Ag(001) on Mo2N(101) (anti-anatase structure) | ML-r²SCAN+rVV10 (remark: this method failed a lab check) | ideal work of separation (W_sep) 2.13 J/m^2